cubic scandium antimonide (space group F4̄3m) by ML-HSE06, on the structure from r²SCAN => electronic contribution to the relative permittivity at the HSE06 level 7.7
trigonal silicon mononitride (space group P3̄m1) by ML-r²SCAN => ion-clamped dielectric constant 4.9
Ba4CaCr3O13 (space group I4/mmm) by ML-HSE06 => ion-clamped dielectric constant 3.8
tetragonal SnMgAg₂Se₄ (space group P4̄2m) by ML-HSE06 => ion-clamped dielectric constant 6.7
ZnHfN2 (space group P1) by ML-HSEsol => ion-clamped dielectric constant 6.4
orthorhombic indium(III) bromide (space group Pnma) by ML-HSE06 => ion-clamped dielectric constant 3.8
trigonal MnBiFrCl₆ (space group P312) by ML-r²SCAN+U+rVV10 and HSE06 => ion-clamped dielectric constant 3.0
monoclinic Ga₃Cd₂P₃Se₂ (space group P2₁) by ML-r²SCAN and r²SCAN+rVV10 => ion-clamped dielectric constant 8
rhombohedral Rb₂PbI₆O₁₈ (space group R3̄) by ML-r²SCAN => ion-clamped dielectric constant 3.8
triclinic Na₂SbAuSe₄ (space group P1) by ML-r²SCAN => electronic contribution to the dielectric constant from r2SCAN 6.2
orthorhombic Cs₃CO₃Cl (space group Pnma) by ML-r²SCAN and r²SCAN+rVV10 => ion-clamped dielectric constant 2.5
Be3Mo2WO12 (space group Fm-3m) by ML-HSE06 => ion-clamped dielectric constant 4.5
La9Zn3InGa2Se21 (space group R32) by ML-r²SCAN and r²SCAN+rVV10 => ion-clamped dielectric constant 7.5
orthorhombic Zr₃SnGe₃At₁₆Pb (space group Pnna) by ML-HSE06 => ion-clamped dielectric constant 7.6
tetragonal CdSr₈Ba₂₃O₃₂ (space group P4/mmm) by ML-r²SCAN => ion-clamped dielectric constant 3.8
orthorhombic Zr₃PbCaSrO₉ (space group Pnma) by ML-r²SCAN => ion-clamped dielectric constant 4.8